Surrogate-model predictions

Formula  Case  Theory  Stabilization energy of the pair in Be_Hf(-2) + O_i(-2) → Be_Hf–O_i(-4) [eV]
ferroelectric orthorhombic HfO2  nearest-neighbor pair of interstitial O and substitutional Be on the Hf sublattice  ML-estimated HSE06  0.05